Ca2Bi2O7 (Imma), Sn on Bi's site / ML-r2SCAN with HSE06 band edges (remark: further charges may be stable) / charge-state transition level (0/+) referenced to the VBM 0.58 eV
ordered Hg0.5Cd0.5Te0.5Se0.5 (R3m), H interstitial defect / ML-r2SCAN+rVV10 with HSE06 band edges (remark: further charges may be stable) / charge-state transition level (0/+) referenced to the VBM 0.36 eV
SrGeN2 (P21/c), N vacancy defect / ML-r2SCAN with HSE06 band edges (remark: further charges may be stable) / charge-state transition level (0/+) referenced to the VBM 2.28 eV
calcium ferrite-type SrSc2O4, H interstitial defect / ML-HSE06 hybrid DFT (remark: further charges may be stable) / charge-state transition level (0/+) referenced to the VBM 4.17 eV
Ba2HfO4 (I4/mmm), F incorporated on the O sublattice / ML-r2SCAN with HSE06 band edges (remark: further charges may be stable) / charge-state transition level (0/+) referenced to the VBM 4.88 eV
YTaO4 (C2/c), Hf incorporated on the Y sublattice / ML-HSE06 hybrid DFT (remark: further charges may be stable) / charge-state transition level (0/+) referenced to the VBM 5.01 eV
ZnGeN2 (Pna21), Sb on Ge's site / ML-DD-RSH-CAM (remark: further charges may be stable) / charge-state transition level (0/+) referenced to the VBM 3.56 eV
PrOBr (P4/nmm), Cl incorporated on the O sublattice / ML-r2SCAN+rVV10 with HSE06 band edges (remark: further charges may be stable; 4f levels left out) / charge-state transition level (0/+) referenced to the VBM 5.21 eV
PdSe2O5 (C2/c), Cs interstitial defect / ML-DD-RSH-CAM (remark: further charges may be stable) / charge-state transition level (0/+) referenced to the VBM 3.30 eV
Sr2InSnP (P21/m), In vacancy defect / ML-r2SCAN+rVV10 with HSE06 band edges (remark: further charges may be stable) / charge-state transition level (0/+) referenced to the VBM 0.35 eV
YF3 (P63/m), Zr incorporated on the Y sublattice / ML-HSE06 hybrid DFT (remark: further charges may be stable) / charge-state transition level (0/+) referenced to the VBM 7.75 eV
SrH2 (Pnma), H vacancy defect / ML-DD-RSH-CAM (remark: further charges may be stable) / charge-state transition level (0/+) referenced to the VBM 3.61 eV
YHfNbO6 (P42/mnm), F on O's site / ML-r2SCAN with HSE06 band edges (remark: further charges may be stable) / charge-state transition level (0/+) referenced to the VBM 3.80 eV
RbLi2Bi (Pmmn), Bi vacancy defect / ML-DD-RSH-CAM (remark: further charges may be stable) / charge-state transition level (0/+) referenced to the VBM 1.15 eV
ordered Hf0.5Ti0.5O2 (P-1), Mg incorporated on the Hf sublattice / ML-r2SCAN with HSE06 band edges (remark: further charges may be stable) / charge-state transition level (0/+) referenced to the VBM 1.06 eV
stannite-type Cu2ZnSnS4, Ti incorporated on the Cu sublattice / ML-HSE06 hybrid DFT (remark: further charges may be stable) / charge-state transition level (0/+) referenced to the VBM 1.07 eV
Ag2MgSiS4 (I-4), Sb incorporated on the Si sublattice / ML-r2SCAN with HSE06 band edges (remark: further charges may be stable) / charge-state transition level (0/+) referenced to the VBM 1.61 eV
CdSO4 (Cmcm), O vacancy defect / ML-DD-RSH-CAM (remark: further charges may be stable) / charge-state transition level (0/+) referenced to the VBM 2.97 eV
C9H13NO2S (P21), O on C's site / ML-HSE06 hybrid DFT (remark: further charges may be stable) / charge-state transition level (0/+) referenced to the VBM 0.51 eV
MgTiO3 (R3c), Al incorporated on the Mg sublattice / ML-r2SCAN with HSE06 band edges (remark: further charges may be stable) / charge-state transition level (0/+) referenced to the VBM 4.27 eV
Sr7ZrB3Ir3O18 (Pnma), Y on Zr's site / ML-HSE06 hybrid DFT (remark: further charges may be stable) / charge-state transition level (0/+) referenced to the VBM 0.18 eV
ordered AgInTe0.5S1.5 (C2), Te-on-S antisite defect / ML-DD-RSH-CAM (remark: further charges may be stable) / charge-state transition level (0/+) referenced to the VBM 0.11 eV
Na8TiSb4 (Fd-3m), Ti vacancy / ML-r2SCAN+rVV10 with HSE06 band edges (remark: further charges may be stable) / charge-state transition level (0/+) referenced to the VBM 0.49 eV
Ag7AlF12 (P-1), Pr incorporated on the Ag sublattice / ML-r2SCAN with HSE06 band edges (remark: further charges may be stable; 4f levels left out) / charge-state transition level (0/+) referenced to the VBM 1.21 eV
Sr3Mg2Cu2As4 (P-3m1), Ba incorporated on the Sr sublattice / ML-HSE06 hybrid DFT (remark: further charges may be stable) / charge-state transition level (0/+) referenced to the VBM 0.01 eV
ZrNb2O5 (P-1), native Zr interstitial / ML-r2SCAN with HSE06 band edges (remark: further charges may be stable) / charge-state transition level (0/+) referenced to the VBM 1.00 eV
ordered In0.5Al0.5N (Pmc21), Sr incorporated on the Al sublattice / ML-HSE06 hybrid DFT (remark: further charges may be stable) / charge-state transition level (0/+) referenced to the VBM 0.30 eV
Sc3BiO6 (Cmc21), Cl incorporated on the O sublattice / ML-r2SCAN with HSE06 band edges (remark: further charges may be stable) / charge-state transition level (0/+) referenced to the VBM 2.98 eV
changchengite (BiIrS), Cl incorporated on the S sublattice / ML-r2SCAN with HSE06 band edges (remark: further charges may be stable) / charge-state transition level (0/+) referenced to the VBM 1.38 eV
Ba6SrZr(BO3)6 (R-3), La incorporated on the Ba sublattice / ML-r2SCAN with HSE06 band edges (remark: further charges may be stable) / charge-state transition level (0/+) referenced to the VBM 4.79 eV
Cs6Cd3Sn3As4S15 (P21/m), Sn-on-Cs antisite defect / ML-HSE06 hybrid DFT (remark: further charges may be stable) / charge-state transition level (0/+) referenced to the VBM 1.31 eV
CdZnSe2 (I-42d), Eu on Cd's site / ML-r2SCAN+rVV10 with HSE06 band edges (remark: further charges may be stable) / charge-state transition level (0/+) referenced to the VBM 0.52 eV